amorphous Si45Y29La26 oxynitride with 27% N / ML-r2SCAN (remark: a learned potential made the glass) / energy of formation (E_form) -2.87 eV per atom
amorphous Si0.53Ta0.38Al0.09O1.641N0.336 / ML-r2SCAN (remark: a learned potential made the glass) / energy of formation (E_form) -2.55 eV per atom
amorphous As22Sb31Se26Te21 / ML-r²SCAN+D3 (remark: a learned potential made the glass) / energy of formation (E_form) -0.02 eV per atom
amorphous Ge11Sb8Te65Se16 / ML-r²SCAN+D3 (remark: a learned potential made the glass) / energy of formation (E_form) 0.03 eV per atom
amorphous Sb43Si21Te36 / ML-r²SCAN+D3 (remark: a learned potential made the glass) / energy of formation (E_form) 0.06 eV per atom
amorphous Mg0.44Si0.4Sc0.16O0.884N0.397 / ML-r2SCAN (remark: a learned potential made the glass) / energy of formation (E_form) -2.43 eV per atom
amorphous Y26As4Se37Te33 / ML-r²SCAN+D3 (remark: a learned potential made the glass) / energy of formation (E_form) -0.76 eV per atom
amorphous Si67Y33 oxynitride with 27% N / ML-r2SCAN (remark: a learned potential made the glass) / energy of formation (E_form) -2.65 eV per atom
amorphous La0.5Si0.43Ta0.07O1.211N0.382 / ML-r2SCAN (remark: a learned potential made the glass) / energy of formation (E_form) -2.88 eV per atom
amorphous As23S15Te62 / ML-r²SCAN+D3 (remark: a learned potential made the glass) / energy of formation (E_form) 0.09 eV per atom
amorphous As29Ge9S62 / ML-r²SCAN+D3 (remark: a learned potential made the glass) / energy of formation (E_form) -0.12 eV per atom
amorphous 67MgO–33SrO (mol%) / ML-r2SCAN (remark: a learned potential made the glass) / energy of formation (E_form) -2.75 eV per atom
amorphous Sr45As37Ta18 oxynitride with 37% N / ML-r2SCAN (remark: a learned potential made the glass) / energy of formation (E_form) -2.09 eV per atom
amorphous Ge21Ga12Se46S21 / ML-r²SCAN+D3 (remark: a learned potential made the glass) / energy of formation (E_form) -0.31 eV per atom
amorphous Ge68Al32 oxide / ML-r2SCAN (remark: a learned potential made the glass) / energy of formation (E_form) -2.40 eV per atom
amorphous Si51La32Y17 oxide / ML-r2SCAN (remark: a learned potential made the glass) / energy of formation (E_form) -3.37 eV per atom